{"compound": "AgS7SiY3", "space_group": "No. 173", "method": "ML-r2SCAN", "shear elastic modulus [GPa]": 35.2}
{"compound": "SrMg2Bi2(0001) deposited on Cu15Si4(110)", "method": "ML-r²SCAN+rVV10", "remark": "this method failed a lab check", "work of interfacial separation [J/m²]": 1.74}